{"compound": "Mg8B5As", "space_group": "No. 146", "system": "Mg_i diffusion, path: the easiest", "method": "ML-r2SCAN on a learned potential's paths", "migration barrier [eV]": 0.3}
{"compound": "SrY2O4", "space_group": "No. 63", "system": "O_i diffusion, ion charge: -2, path: the easiest", "method": "ML-r2SCAN on a learned potential's paths", "migration barrier [eV]": 0.5}
{"compound": "CdMg3Se4", "space_group": "P-43m", "system": "Mg migration by the interstitial mechanism, charge: 2, path: the easiest", "method": "ML-r2SCAN on a learned potential's paths", "migration barrier [eV]": 1.0}
{"compound": "V2O3", "space_group": "No. 1", "system": "O_i diffusion, ion charge: 3, path: the easiest", "method": "ML-r2SCAN+U on a learned potential's paths", "migration barrier [eV]": 0.5}
{"compound": "Ca2Na2NiO2Se2", "space_group": "No. 139", "system": "Na diffusion via vacancies, ion charge: 1, path: the easiest", "method": "ML-HSE06 on a learned potential's paths", "migration barrier [eV]": 0.4}
{"compound": "ZnO", "space_group": "No. 225", "system": "Zn diffusion via vacancies, ion charge: 2, path: the easiest", "method": "ML-r2SCAN on a learned potential's paths", "migration barrier [eV]": 0.9}
{"compound": "La4Ge2I3", "space_group": "No. 164", "system": "La_i diffusion, path: the easiest", "method": "ML-r2SCAN+rVV10 on a learned potential's paths", "migration barrier [eV]": 1.2}
{"compound": "FeSbO4", "space_group": "Pnna", "system": "Sb migration by the vacancy mechanism, charge: 3, path: the easiest", "method": "ML-HSE06 on a learned potential's paths", "migration barrier [eV]": 2.4}